ZrSe3 monolayer in contact with Zn(10-10) by ML-r²SCAN+rVV10 with HSE06 band edges (remark: this method failed a lab check) → electron barrier 0.4 eV
C33H24N4 [P1] by ML-r²SCAN+rVV10 → formation energy 0.1 eV/atom